However they are worded, all statements below give machine-learned estimates of the named method's results, not calculations or measurements. Some random noise has been added.

The pairing energy (isolated defects minus complex) for neutral defects obtained with ML-HSE06 for a Ti–Sb defect pair (Ti_i–Sb_O) in cubic In2O3 is 1.47 eV.
Entry for interstitial W at an interface site in the Hf (hcp)/Si (110) stack (remark: an idealized interface): ML-r2SCAN interface segregation energy (referenced to the dopant inside the semiconductor, negative if the best interface site attracts it) = about -4.0 eV.
Result for interstitial F adjacent to interstitial C in HfSiO4 (I41/amd), ML-HSE06 level, binding energy (positive if they attract) (between neutral defects): 3.1 eV.
For Sb on a lattice site neighboring an interstitial Ti atom in diamond cubic Si, the binding energy (positive if they attract) (between neutral defects) at the ML-HSE06 level of theory is 0.4 eV.
For reference, the ML-r2SCAN interfacial segregation energy for an interstitial Mo atom at the interface of SiGe (001) with an overlayer of Pd3P (remark: an idealized interface) is -2.7 eV.
